Surrogate-model predictions

orthorhombic MoO3(100)/monoclinic ZrSe3(001) was studied in estimated r2SCAN+rVV10, where its work of separation equals 0.2 J/m².
Within estimated r2SCAN+rVV10, palmierite-type Ba3V2O8(0001)/tetragonal KAlF4(001) is found to have a work of separation of 0.6 J/m².
cubic V3Sb(100)/orthorhombic PtSi(100) was studied in estimated r2SCAN+rVV10, where its work of separation equals 3.4 J/m².
Within estimated r2SCAN+rVV10, Fm-3m ThP(100) on Pm-3m FeRh(110) is found to have a work of separation of 2.3 J/m².
Within estimated r2SCAN+rVV10, P63mc ZnO(11-20) on P63/mmc WSe2(0001) is found to have a work of separation of 0.4 J/m².
cubic TiW(100) [bcc (100)]/orthorhombic Pb3O4(100) was studied in estimated r2SCAN+rVV10 (remark: this method failed a lab check: work of separation), where its work of separation equals 3.8 J/m².
Within estimated r2SCAN+rVV10, C15 HfMo2(110)/hexagonal BaAgP(10-10) (remark: this method failed a lab check: work of separation) is found to have a work of separation of 2.3 J/m².
cubic ZrO2(110)/tetragonal BiOCl(001) was studied in estimated r2SCAN+rVV10, where its work of separation equals 0.4 J/m².
Within estimated r2SCAN+rVV10, hexagonal Li3As(0001)/cubic AlP(111)B is found to have a work of separation of 0.6 J/m².
the TaSi2(11−21)/Ga(010) interface was studied in estimated r2SCAN+rVV10 (remark: this method has passed no lab check, and failed one on pairs that react), where its work of separation equals 2.2 J/m².
orthorhombic Fe3Al2Si4(010)/L21 Co2FeAl(110) was studied in estimated r2SCAN+rVV10, where its work of separation equals 3.4 J/m².
cubic ZrIr3(100)/fcc Rh(111) was studied in estimated r2SCAN+rVV10, where its work of separation equals 5.4 J/m².